Estimates for ideal, clean interfaces

Calculations on P4/mmm FeNi(101) on Fm-3m KCl(100) with ML-predicted r²SCAN+rVV10 (remark: this method failed a lab check: work of separation) yield an ideal work of separation (W_sep) of 0.47 J m-2.

With ML-predicted r²SCAN+rVV10, we obtain for Tl(0001) on a BaO-terminated cubic perovskite-structured BaZrO3(001) substrate (remark: this method failed a lab check: a work of adhesion's change between two substrates) a separation work of 0.56 J m-2.

With ML-predicted r²SCAN+rVV10, we obtain for a film of SrGeO3(10-1) [C2/c] on CaSO4(010) [Cmcm] an ideal work of separation (W_sep) of 0.77 J m-2.

With ML-predicted r²SCAN+rVV10, we obtain for a film of CuAu(001) [P4/mmm] on W2C(101) [Pbcn] an ideal work of separation (W_sep) of 4.21 J m-2.

Calculations on a film of TbHg(111) [Pm-3m] on BeF2(10-10) [P3_121] with ML-predicted r²SCAN+rVV10 (remark: this method failed a lab check: work of separation) yield an ideal work of separation (W_sep) of 1.35 J m-2.

Calculations on I-4 Ni3P(101) on Fm-3m Na2Te(111) with ML-predicted r²SCAN+rVV10 (remark: this method failed a lab check: work of separation) yield an ideal work of separation (W_sep) of 0.9 J m-2.

With ML-predicted r²SCAN+rVV10, we obtain for Pm-3n V3Sn(100) on Fm-3m NbN(100) an ideal work of separation (W_sep) of 3.15 J m-2.

With ML-predicted r²SCAN+rVV10, we obtain for a film of HfSi2(010) [Cmcm] on Cd(10-10) [P6_3/mmc] an ideal work of separation (W_sep) of 2.11 J m-2.

With ML-predicted r²SCAN+rVV10, we obtain for a film of PdHg(110) [P4/mmm] on Bi2Te3(0001) [R-3m] (remark: this method failed a lab check: work of separation) an ideal work of separation (W_sep) of 0.84 J m-2.

Calculations on a film of Ir3Si(110) [I4/mcm] on TlSe(100) [I4/mcm] with ML-predicted r²SCAN+rVV10 (remark: this method failed a lab check: work of separation) yield an ideal work of separation (W_sep) of 2.55 J m-2.

Calculations on a film of Ca3Ti2O7(110) [Cmc2_1] on BiGaO3(010) [Pcca] with ML-predicted r²SCAN+rVV10 yield an ideal work of separation (W_sep) of 0.89 J m-2.

With ML-predicted r²SCAN+rVV10, we obtain for a film of NiSb2(010) [Pnnm] on ZrRu(110) [Pm-3m] an ideal work of separation (W_sep) of 2.49 J m-2.

Calculations on a film of Ga2Se3(010) [Cc] on La3TaO7(001) [Cmcm] with ML-predicted r²SCAN+rVV10 yield an ideal work of separation (W_sep) of 1.21 J m-2.

With ML-predicted r²SCAN+rVV10, we obtain for a film of TiN(100) [Fm-3m] on Sr2NBr(10-11) [R-3m] (remark: this method failed a lab check: work of separation) an ideal work of separation (W_sep) of 0.45 J m-2.

Calculations on Im-3m Li(111) on R-3m B(10-11) with ML-predicted r²SCAN+rVV10 (remark: this method failed a lab check: work of separation) yield an ideal work of separation (W_sep) of 3.51 J m-2.

With ML-predicted r²SCAN+rVV10, we obtain for a film of TmIn3(100) [Pm-3m] on Mo(100) [Im-3m] an ideal work of separation (W_sep) of 3.93 J m-2.

Calculations on a film of Ti3AlC(100) [Pm-3m] on BaZrO3(100) [Pm-3m] with ML-predicted r²SCAN+rVV10 (remark: this method failed a lab check: work of separation) yield an ideal work of separation (W_sep) of 3.36 J m-2.

With ML-predicted r²SCAN+rVV10, we obtain for a film of TaN(11-20) [P-62m] on InAs(100) [F-43m] (remark: this method failed a lab check: work of separation) an ideal work of separation (W_sep) of 0.83 J m-2.

Calculations on a film of DyH2(110) [Fm-3m] on Zn2PN3(100) [Cmc2_1] with ML-predicted r²SCAN+rVV10 (remark: this method failed a lab check: work of separation) yield an ideal work of separation (W_sep) of 1.59 J m-2.

Calculations on a film of Ni3Ge(111) [Pm-3m] on YPt3(111) [Pm-3m] with ML-predicted r²SCAN+rVV10 yield an ideal work of separation (W_sep) of 3.42 J m-2.

Calculations on a film of TiRe(111) [Pm-3m] on MoSi2(001) [I4/mmm] with ML-predicted r²SCAN+rVV10 yield an ideal work of separation (W_sep) of 5.38 J m-2.

Calculations on a film of HfTe2(0001) [P-3m1] on Ta3B2(111) [P4/mbm] with ML-predicted r²SCAN+rVV10 yield an ideal work of separation (W_sep) of 1.35 J m-2.

With ML-predicted r²SCAN+rVV10, we obtain for Fm-3m TiC(100) on Pm-3m CuAu3(110) an ideal work of separation (W_sep) of 2.14 J m-2.

With ML-predicted r²SCAN+rVV10, we obtain for a film of W(111) [Im-3m] on ZrB12(111) [Fm-3m] an ideal work of separation (W_sep) of 5.58 J m-2.